ML estimates for known or invented materials.

Crystal & Symmetry & Case & Theory & Result \\
\hline
(20$\bar{1}$)-oriented Mg$_4$Ga$_5$ surface & C2/m, monoclinic & - & ML-r2SCAN & adsorption energy of H by r2SCAN 0.00 eV \\
(001)-oriented CsLuW$_2$O$_8$ surface & P2/c, monoclinic & - & an ML model of the study of adsorption in HSE06+D4 (starting from r²SCAN+rVV10's structures) & adsorption energy of O by HSE06+D4 3.83 eV \\
(10$\bar{1}$1)-oriented Mn$_4$V$_3$Zn$_3$O$_{16}$ surface & R$\bar{3}$m, rhombohedral & - & an ML model of the study of adsorption in HSE06+D4 (starting from r²SCAN's structures) & adsorption energy of C by HSE06+D4 4.10 eV \\
(10$\bar{1}$4)-oriented Nd$_5$Se$_2$S$_2$ surface & R$\bar{3}$m, rhombohedral & - & ML-RPBE & adsorption energy of H by RPBE -0.68 eV \\
(011)-oriented Pd$_6$Ge$_3$Sb surface & Amm2, orthorhombic & - & ML-RPBE & adsorption energy of H by RPBE -0.05 eV \\
NbPtSi & Pnma & (010) surface & ML-RPBE & adsorption energy of H by RPBE -0.55 eV \\
(20$\bar{1}$)-oriented Pd$_2$CuAu$_4$ surface & C2/m, monoclinic & - & ML-r2SCAN & adsorption energy of H by r2SCAN -0.19 eV \\
(110)-oriented Ni$_{11}$Si$_5$ surface & Pm$\bar{3}$m, cubic & - & an ML model of the study of adsorption in HSE06 (starting from r²SCAN's structures) & adsorption energy of H by HSE06 -0.92 eV \\
(20$\bar{1}$)-oriented LaPd$_2$Al$_3$ surface & C2/m, monoclinic & - & an ML model of the study of adsorption in HSE06+D4 (starting from r²SCAN's structures) & adsorption energy of Cl by HSE06+D4 -2.33 eV \\
(100)-oriented TiIr$_7$O$_{16}$ surface & Immm, orthorhombic & - & an ML model of the study of adsorption in HSE06 (starting from r²SCAN's structures) & adsorption energy of NH3 by HSE06 -1.97 eV \\
(101)-oriented CaPdMg surface & Pnma, orthorhombic & - & ML-RPBE & adsorption energy of CO by RPBE -0.74 eV \\
(110)-oriented Zr$_2$TcIn surface & Cmcm, orthorhombic & - & ML-RPBE & adsorption energy of S by RPBE -2.60 eV \\